Estimates, from a fitted model

# ML-estimated highest phonon frequency [cm⁻¹]; ML-estimated Debye temperature θ_D [K]; ML-estimated tensile modulus [GPa]
NaCu2ClO6: 1179 316 51
RuMnLaSrO6: 702 405 160
CsAgC2Al2: 893 313 100
Co5Sb4: 291 337 170
Bi3BeS3Cl5: 571 178 37
NaC6: 1577 584 190
MgNa2F4: 518 498 78
FeSb4S7 (C2/m): 340 234 49
KBa2IO6: 722 323 90
Sb2Te1.8199S1.1192Rh0.018Pd0.002: 220 181 45
Ga3B4AuO12: 1412 478 140
O5P6: 980 272 24
Cs2AsF6: 629 146 15
CaGe2(BO4)2: 1123 563 150
Zn6LaP7O25: 1181 452 100
Rh0.69Cr0.31O2: 773 454 180
TlTi2C: 636 433 210
Sr3Cd3P4O16: 1110 397 100
SbSnBr: 176 164 33
Gd3TiAsH2O10: 1543 418 140
Al2NiS4: 517 346 76
SrMg(CO3)2: 1472 492 100
Nb2SrCa3O9: 806 490 160
NiRbC2: 1966 234 41
BaO4PRb: 1044 309 63
Zn6Se3Cl2O12: 881 300 60
HgS4Ag: 434 180 38
PdCa2F6: 517 401 90
KYCs2P3F21: 857 201 18
ORu: 523 446 210
NdSc3La4O12: 672 484 200
Si4Re2S: 512 467 280